Task: estimate the ML-DFT-r2SCAN result for a (021)-oriented surface of CaCd2Fe2Co4O12 in P2/c (from the bulk band edges).
Answer: E_vac − E_VBM 5.2 eV

Task: estimate the ML-DFT-r2SCAN result for the (11-20) surface of BeSnO3 in R3c (from the bulk band edges).
Answer: E_vac − E_VBM 8.5 eV